Predictions of a model fitted to DFT for known or invented materials (not simulated directly):

When substitutional manganese on the germanium site in tetragonal Ag$_2$BeGeSe$_4$ (I$\bar{4}$, No. 82) is calculated with ML-r²SCAN with HSE06 band edges (remark: further charges may be stable), the transition level above valence band (0/-1) is 0.71 eV.

We ran ML-r²SCAN+rVV10 with HSE06 band edges on monolayer PtSe2 on RhTe2 (remark: this method failed a lab check) and found that its electron barrier is 0.83 eV.

When the (110) face of tetragonal magnesium tin arsenide MgSnAs$_2$ (I$\bar{4}$2d, No. 122) is calculated with ML-DFT-r2SCAN, the adsorption energy of F by r2SCAN is -0.97 eV.

We ran ML-DFT-r2SCAN on Fe-P-Zr glass (20 at.% P and 5 at.% Zr, balance Fe) (remark: a learned potential made the glass) and found that its density is 7.08 g/cm³.

We ran ML-r²SCAN+rVV10 on the Pt (001)–Si-terminated La$_2$SiO$_5$ (010) interface (remark: this method failed a lab check) and found that its work of separation is 1.10 J/m².

We ran ML-DFT-r2SCAN on monoclinic intermetallic HfCo$_3$ (C2, No. 5) and found that its bulk modulus is 178 GPa.

We ran ML-DFT-r2SCAN on cubic intermetallic LaMgPd$_2$ (Fm$\bar{3}$m, No. 225) and found that its estimated band gap is 0.00 eV.

When the junction between In$_{0.0625}$Al$_{0.9375}$As$_{0.4375}$P$_{0.5625}$ and MgS, strained to Ge (110) is calculated with ML-HSE06 with spin–orbit coupling (remark: this method failed a lab check), the electron barrier from the first layer into the second is 0.37 eV.

When the SiO$_2$ (100) (I$\bar{4}$2d)/BaO (100) interface is calculated with ML-r²SCAN+rVV10 (remark: this method failed a lab check), the work of separation is 1.77 J/m².

We ran ML-r²SCAN+rVV10 on tetragonal potassium praseodymium selenide KPrSe$_4$ (P4/nbm, No. 125) (at T = 300 K) and found that its isotopically pure lattice thermal conductivity is 1.89 W/(m K).

When the Cu$_3$Au (111)–BaF$_2$ (111) interface is calculated with ML-r²SCAN+rVV10 (remark: this method failed a lab check), the work of separation is 0.48 J/m².

We ran ML-r²SCAN+rVV10 with HSE06 band edges on the Rh (111)–SrF$_2$ (110) interface and found that its electron barrier is 4.37 eV.

We ran ML-DFT-r2SCAN on crystalline NbAlC$_2$ in contact with amorphous HfO$_2$ (remark: a learned potential made the glass; this method failed a lab check) and found that its effective work function is 3.66 eV.

When the (013) face of monoclinic intermetallic Ba$_3$PdCu (P2$_1$/m, No. 11) is calculated with ML-DFT-PBEsol, the work function is 2.39 eV.

When rhombohedral strontium gallium oxide Sr$_3$Ga$_2$O$_6$ (R3, No. 146) is calculated with ML-PBEsol+U, the static permittivity is 13.0.

When BaLa3ZnSc5Th4Si6O10 (R3m) is calculated with ML-DFT-r2SCAN, the estimated band gap is 0.00 eV.